# Surrogate-model predictions for known or invented materials (not calculations)

With ML-r2SCAN meta-GGA, we obtain for Ba9Sr6La2Zn18Ga (space group R-3m) a shear modulus μ of 15.6 GPa.
With ML-r²SCAN+rVV10, we obtain for Ca3Au4Sb2 (space group No. 12) a ΔE_f of -0.84 eV/atom.